formula, space group, case, theory, remark, result
Ti2MnSr3O9, P63mc, -, ML-r2SCAN+U, -, mass-specific isochoric heat capacity at 298 K 0.528 J/(g K)
BeDy2B2S7, Pnma, "dysprosium vacancy defect, in the growth regime where the defect forms most readily", ML-r2SCAN with HSE06 band edges, further charges may be stable, E_form at the VBM (q = +1) 1.70 eV
ZnAl4As4Se, R3m, at 300 K, ML-r2SCAN meta-GGA, -, anharmonic phonon line width in % of frequency (heat-capacity-weighted average) 0.50
CuAgZnGa, P4mm, -, ML-r2SCAN meta-GGA, -, luminous transmittance T_lum for a 10 nm thin film 17.9 %
ZrGaO4, P1, -, ML-r2SCAN meta-GGA, -, predicted direct band gap 2.73 eV
Si10H12O4S, P21, -, ML-r2SCAN+rVV10 shifted to the HSE06 gap, -, Abbe's number 19.7
PdRb2S2, Ibam, -, ML-r2SCAN+rVV10, -, elastic constant C12 24 GPa
Bi4Pd3RhCa2, P-3m1, -, ML-r2SCAN meta-GGA, -, minimum unscreened plasma frequency 2.51 eV
Ga8V7SbTe24, C2/m, -, ML-r2SCAN+U, -, μ0M 0.115 T
CeTc2, R-3m, -, ML-r2SCAN meta-GGA, -, "mean ε2 over 800–2500 nm (interband only, no Drude term) 73.4"
Sn4Ti3Hf13Ge6N8, Pc, -, ML-r2SCAN meta-GGA, -, λ_dip (reflectance) 615 nm
MnRbIO6, P312, -, ML-r2SCAN meta-GGA, -, crystallographic density Dx 4.25 g/cm3